Predictions of a model fitted to DFT for real and hypothetical materials (not first-principles results)

compound & space group & method & remark & result \\
\hline
SrTiO3(100) [Pm-3m] with an AlGa3N4(010) [Cm] [wurtzite (11-20)] overlayer & - & ML-r2SCAN+rVV10 & this method failed a lab check & work of separation 2.60 J/m² \\
glassy Ge0.24Sb0.07Te0.69 & - & ML-r2SCAN+rVV10 & a learned potential made the glass & formation energy 0.06 eV/atom \\
Mn4AsPo3 & P-6m2 & ML-r2SCAN+rVV10 & - & estimated band gap 0.00 eV \\
amorphous Ge66W22Se12 oxide & - & ML-r2SCAN with HSE06's shift & a learned potential made the glass; this method failed a lab check & estimated Tauc gap 4.47 eV \\
triclinic Sr3Sb2O6 & P-1, no. 2 & ML-r2SCAN meta-GGA & - & static dielectric constant 10.7 \\
R32 Ni3Se2(10-11) on Fddd Ag2SO4(111) & - & ML-r2SCAN+rVV10 with HSE06 band edges & this method failed a lab check & electron barrier 1.58 eV \\
rhombohedral BaMg3Mo6O16 & R-3m, no. 166 & ML-r2SCAN meta-GGA & - & estimated band gap 1.46 eV \\
cubic AlCu4Se8 & F-43m, no. 216 & ML-r2SCAN meta-GGA & - & plasma frequency 2.70 eV \\